| Formula | Space group | Functional | Surface energy [J/m^2] |
|---|---|---|---|
| CaInSi (0001) surface | #156 | ML-r2SCAN | 0.66 |
| CoMoN3 (2-1-16) surface | #148 | ML-r2SCAN | 1.15 |